* Os7RhGe8 [P-4m2]: ML-r2SCAN, quasi-harmonic to first order average linear CTE at 300 K (r2SCAN) 6.3 ×10⁻⁶ K⁻¹
* Pt2Cu [Pnma]: ML-DFT-r2SCAN r2SCAN plasma frequency 4.31 eV
* Ga3AlSb4 [I-42m]: ML-r2SCAN+rVV10 shear modulus 34.0 GPa
* Co(0001) on BaO(001) (rock salt structure): ML-r2SCAN+rVV10 with HSE06 band edges ΦBn 1.30 eV
* Ca2TaO3N [Cmc21]: ML-DFT-r2SCAN (remark: without LO-TO splitting) highest phonon wavenumber at q = 0 (without LO–TO splitting) 896 1/cm
* Sc2NiGe2 [C2/m], (100) surface: ML-DFT-r2SCAN specific surface energy 1.46 J m-2
* GaN(000-1)–CaGe interface: ML-r2SCAN with HSE06 band edges (remark: this method failed a lab check) ΦBn 1.24 eV
* amorphous Al–Te–S (48 at.% Al, 36 at.% Te and 16 at.% S): ML-r2SCAN+rVV10 (remark: a learned potential made the glass) Young's modulus (Y) 40.5 GPa
* hafnium [P63/mmc], rhodium dissolved at low concentration: ML-DFT-r2SCAN impurity solution energy relative to its pure element -0.20 eV
* (100) Ga2AlN3 surface [Imm2], from the bulk band edges: ML-DFT-HSE06 ionization potential 6.63 eV
* Mo3Fe2C [P4132]: ML-DFT-PBEsol shear modulus 107 GPa
* (110) Rb2Os3O5Cl7 surface [C2/c]: ML-DFT-r2SCAN specific surface energy 0.23 J m-2
* Ag2InAlO4 [P-3m1], Ni on Al's site: ML-r2SCAN with HSE06 band edges (remark: further charges may be stable) transition level ε(0/-) measured from the VBM 1.17 eV
* AgPO3·H2O [Pnma], substitutional Sr impurity at the Ag site: ML-r2SCAN+rVV10 with HSE06 band edges (remark: further charges may be stable) transition level ε(+/0) measured from the VBM 3.87 eV
* KFe3(MoO4)2(OH)6 [R-3m]: ML-r2SCAN+U and HSE06 ε(0) 9.7
* Ge(001)–Sr5Ge3 interface: ML-r2SCAN with HSE06 band edges (remark: this method failed a lab check) ΦBn 0.50 eV
* In(101) on KCl(001) (rock salt structure): ML-r2SCAN+rVV10 (remark: this method failed a lab check) ideal work of separation (W_sep) 0.25 J m-2
* Mg8Zr3Sc8Sn21 [Pbcm]: ML-DFT-r2SCAN bare plasma frequency ωpl 2.65 eV
* VSe2F5 [P1]: ML-r2SCAN+U+rVV10 bulk modulus 24.5 GPa
* SmCoH3 [Cmcm]: ML-DFT-r2SCAN bulk modulus 102 GPa
* bilayer of MnI2: ML-r2SCAN+rVV10 (remark: this method failed a lab check) interfacial work of separation 0.198 J m-2
* (130) Sc3MoB7 surface [Cmcm]: ML-DFT-r2SCAN specific surface energy 2.53 J m-2
* Fe2Sn3 [P-4c2], neutral Fe vacancy, iron chemical potential at its upper limit: ML-DFT-r2SCAN formation energy E_f 0.20 eV
* P63/mmc Pm(0001) on Cmc21 Ge2ON2(110): ML-r2SCAN+rVV10 with HSE06 band edges (remark: this method failed a lab check; 4f levels left out) ΦBn 0.77 eV
* amorphous Hf–Ta–B (67 at.% Hf, 10 at.% Ta and 23 at.% B): ML-DFT-r2SCAN (remark: a learned potential made the glass) formation energy -0.11 eV/atom
* ZrSnO4 [P2/c], (011) surface: ML-DFT-r2SCAN ionization potential 6.96 eV
* Sr6Hf3Th3Np2N16 [R-3m]: ML-DFT-HSE06 predicted band gap 2.16 eV
* Ca2TiTcO6 [P21/c], at T = 300 K: ML-DFT-r2SCAN isotopically pure lattice thermal conductivity 6.7 W m-1 K-1
* (001) RbCsO surface [P4/nmm], from the bulk band edges: ML-DFT-HSE06 ionization potential 1.98 eV
* (10-10) HfPd3Al4 surface [P63/m]: an ML model of the study of adsorption in HSE06 (starting from r2SCAN's structures) adsorption energy E_ads of H at the HSE06 level -0.82 eV
* (102) Mn2NiPt surface [P4/mmm]: ML-DFT-r2SCAN specific surface energy 1.96 J m-2
* (100) Mg3Ni2Pd surface [P4/mmm]: ML-DFT-r2SCAN E_vac − EF 3.82 eV